Estimates for ideal, clean interfaces

Crystal & Theory & Remark & W$_{sep}$ [J m⁻²] \\
\hline
Cmcm SrSn(010)/Pmn2$_{1}$ Ag$_{3}$AsS$_{4}$(110) junction & ML-estimated r²SCAN+rVV10 & this method failed a lab check: work of separation & 1.2 \\
film of La(111) on corundum-structured Ga$_{2}$O$_{3}$(0001) & ML-estimated r²SCAN+rVV10 & this method failed a lab check: a work of adhesion's change between two substrates & 2.5 \\